# Machine-learning estimates (not first-principles results)

Compound	Symmetry	Theory	Longitudinal sound speed [km/s]
Zn3Mn3S8	R-3m	ML-r2SCAN	5.32
BiRh2Zr2Sb	Pm	ML-r2SCAN	4.91
Ag3PdBr8	R-3m	ML-r²SCAN+rVV10	2.55
C12H24Br2N6S3Zn	R3	ML-r²SCAN+rVV10	3.51
Ag2MgRu	P4/mmm	ML-r2SCAN	4.55
Mn2SnHf	P4/mmm	ML-r2SCAN	4.05
Ni3CuLa2	P6/mmm	ML-r2SCAN	3.94
AlMn4V3	Pmmm	ML-r2SCAN	5.79
Au2Ag2Y7	Imm2	ML-r2SCAN	3.65
barium monohydride	P-1	ML-r2SCAN	2.59
PdNiCo4Ba2N3	P3m1	ML-r2SCAN	4.64
Rh2MgGe2O8	Imm2	ML-r²SCAN+U	6.60
SYC2	P63/mmc	ML-r2SCAN	6.46
Al5Pd3Ca	Cmcm	ML-r2SCAN	5.35
RhSiSe	P21/c	ML-r²SCAN+rVV10	6.10
Sn2Sb2Mo3Rh	P21/m	ML-r2SCAN	4.66
ScAgSrS3	P21/m	ML-r²SCAN+rVV10	4.77
Te10H10Li2O8S2	P21/c	ML-r²SCAN+rVV10	2.90
Li5NiTi	P4/mmm	ML-r2SCAN	5.66
SnTl3Ba2	I-42m	ML-r2SCAN	2.52
Ga7ScO12F4	P42mc	ML-r²SCAN+U	7.32
YBaSeGe	F-43m	ML-r2SCAN	3.86
barium metaniobate	Pbam	ML-r2SCAN	6.15
Ca3Cu4Sn7	C2/m	ML-r2SCAN	3.97